Machine-learning estimates, not calculations

β-Si<sub>3</sub>N<sub>4</sub>, diffusion of the Se<sub>N</sub>-V<sub>N</sub> complex, -2 charge state by ML-DFT-HSE06 -> migration barrier 5.05 eV
monoclinic HfO2 (P21/c), Ba on Hf's site next to Cu on Hf's site by estimated DFT-HSE06 -> binding energy (positive if they attract) (Ba_Hf(-1) + Cu_Hf(-1) → Ba_Hf–Cu_Hf(-2)) 1.69 eV